Approximate values from a learned model (not first-principles results).

* monolayer HfS$_2$ supported on Pb(110): ML-r2SCAN+rVV10 with HSE06 band edges (remark: this method failed a lab check) electron barrier 0.2 eV
* monolayer BiOCl on Re(0001): ML-r2SCAN+rVV10 with HSE06 band edges (remark: this method failed a lab check) electron barrier -0.3 eV
* monolayer ZrS2 on HfSiS: ML-r2SCAN+rVV10 with HSE06 band edges (remark: this method failed a lab check) electron barrier 0.3 eV
* monolayer HfS2 on Sb(01-12): ML-r2SCAN+rVV10 with HSE06 band edges (remark: this method failed a lab check) electron barrier 0.3 eV
* monolayer phosphorene on Mo(100): ML-r2SCAN+rVV10 with HSE06 band edges (remark: this method failed a lab check) electron barrier 0.8 eV
* monolayer α-In$_2$Se$_3$ (octahedral In down) supported on TaN(100): ML-r2SCAN+rVV10 with HSE06 band edges (remark: this method failed a lab check) electron barrier -0.3 eV
* monolayer MoSe$_2$ supported on Y(10-10): ML-r2SCAN+rVV10 with HSE06 band edges (remark: this method failed a lab check) electron barrier 0.8 eV
* monolayer PtS$_2$ supported on Mg(0001): ML-r2SCAN+rVV10 with HSE06 band edges (remark: this method failed a lab check) electron barrier 1.2 eV